# Learned estimates of DFT results for possibly hypothetical materials

| crystal | space group | method | shear modulus [GPa] |
|---|---|---|---|
| MgMnFeO$_3$ | P2$_1$/m | ML-DFT (r2SCAN) | 67 |
| DyHoErScO$_6$ | Ibca | ML-DFT (r2SCAN) | 75 |
| Hf$_2$(CN$_2$)N$_2$ | Pba2 | ML-r2SCAN+rVV10 | 46.8 |
| Ta$_2$MnGeTe$_4$O$_4$ | P2/m | ML-r2SCAN+rVV10 | 23.9 |
| Sc3RuC | Pm-3m | ML-DFT (r2SCAN) | 53 |
| Hf3Pd2Si3 | Cmcm | ML-DFT (r2SCAN) | 86 |
| HfTi$_2$Te$_4$ | C2/m | ML-r2SCAN+rVV10 | 37.5 |
| SbNi5S4 | C2 | ML-DFT (PBEsol) | 46.8 |